Estimates, from a fitted model

# ML-estimated formation enthalpy [eV/atom]; ML-estimated thermal expansion coefficient α [10⁻⁶ K⁻¹]; ML-estimated melting point [K]; ML-estimated Debye temperature [K]
Hg6Mn3O22 is -0.53, 21.2, 573, 179
B2Te3 is 0.06, 14.4, 883, 188
BaYbBrF4 is -3.85, 17.1, 1298, 254
H2SO3 is -1.04, 33.6, 295, 269
KCl0.9Br0.1 is -2.25, 39.0, 989, 222
ordered Ti0.75Zr0.25O2 is -3.39, 8.1, 2053, 615
NaNK2 is 0.14, 36.1, 641, 204
CeAgF4 is -3.36, 17.1, 1286, 284
K3AlH6 is -0.32, 24.8, 804, 378
AuAsO4 is -0.82, 16.9, 768, 201
KCaMg2F7 is -3.83, 16.6, 1312, 489
SiTi2 is -0.72, 9.8, 2399, 591
CeZnCo is -0.33, 13.2, 1013, 215
Hg(AsS2)2 is -0.19, 18.9, 628, 165
K3SbO4 is -1.85, 24.9, 1358, 298
CoO3Cl is -0.54, 23.7, 690, 344
ordered CsCd0.5Hg0.5Ag2Cl5 is -1.14, 26.0, 654, 133
K3PrSi6O15 is -3.11, 13.0, 1437, 466